ML estimates for real and hypothetical materials.

ML-r²SCAN predicts that tetragonal MnNbSr₂O₆ (I4₁/amd, No. 141) has a heat of formation of -3.0 eV per atom.
ML-r²SCAN+rVV10 predicts that the tellurium–magnesium anti-site defect pair in cubic Mg₄Te₃S (P4̄3m, No. 215) (charge: 0) has an antisite pair formation energy (nearby sites) of 5.1 eV.
ML-r²SCAN+rVV10 predicts that the (001) surface of monoclinic SnSr₂As₂ (P2₁/c, No. 14) has a surface energy per unit area of 0.7 J m⁻².
ML-r²SCAN with HSE06 band edges predicts that VN on O-terminated diamond(001) (remark: this method failed a lab check) has a barrier height ΦBn of 3.4 eV.
ML-HSE06 + spin-orbit coupling gives the GaAsSb (81.25% Sb)–AlAsSb (81.25% Sb) heterointerface on InAs(001) (remark: this method failed a lab check) a valence band step from AlAs₀.₁₈₇₅Sb₀.₈₁₂₅ to GaAs₀.₁₈₇₅Sb₀.₈₁₂₅ of 0.5 eV.
ML-r²SCAN gives the neutral Si vacancy (VSi) in triclinic Zr₅Cu₃Si₆BiTe₃As₃ (P1, No. 1) (Si-rich growth conditions) a defect formation enthalpy ΔHf of 1.5 eV.
an ML model of a dielectric-dependent hybrid + spin-orbit coupling gives the β-Al₀.₅In₀.₅GaO₃–β-Al₀.₇₅In₀.₂₅GaO₃ heterointerface on β-Ga₂O₃(010) (remark: this method failed a lab check) a valence band step from β-Al₀.₇₅In₀.₂₅GaO₃ to β-Al₀.₅In₀.₅GaO₃ of 0.2 eV.
ML-r²SCAN predicts that hexagonal Ir₂Ga₃Br₃ (P6₃/mmc, No. 194) has an estimated electronic band gap of 1.3 eV.
ML-r²SCAN gives Cu3Ta3S8 (R-3m) a heat of formation of -0.9 eV per atom.
ML-r²SCAN+rVV10 predicts that glassy Si-Nb (19 at.% Nb, balance Si, ρ = 2.130 g/cm³) (remark: a learned potential made the glass) has a per-atom formation energy of 0.2 eV per atom.
ML-r²SCAN with HSE06 band edges predicts that a substitutional N impurity at the O site (NO) in monoclinic Mo₂YSbO₉ (C2/c, No. 15) (at the defect's most favorable μ limit) (remark: further charges may be stable) has a formation energy ΔEf with the Fermi level at the center of the bandgap of 2.8 eV.
ML-r²SCAN+rVV10 predicts that Mn2Ge9PtS21 (Pm) (at 300 K) has a kL (no isotope scattering) of 6 W/(m K).
ML-rev-vdW-DF2 gives orthorhombic Ba₄S₃Cl (Cmmm, No. 65) a heat of formation of -2.3 eV per atom.
ML-HSE gives a H interstitial defect (Hᵢ) in triclinic Y₂S₃ (P1̄, No. 2) (remark: further charges may be stable) a (+1/0) charge transition level above the VBM of 2.2 eV.
ML-r²SCAN predicts that tetragonal Al₂Fe₃W (P4/mmm, No. 123) has an average linear thermal expansivity at T = 300 K of 9 ppm/°C.
ML-r²SCAN with HSE06 band edges predicts that the Hg vacancy (VHg) in tetragonal AuHgCuSiS₄ (I4̄, No. 82) (at the defect's most favorable μ limit) (remark: further charges may be stable) has a formation energy ΔEf with the Fermi level at the center of the bandgap of 1.0 eV.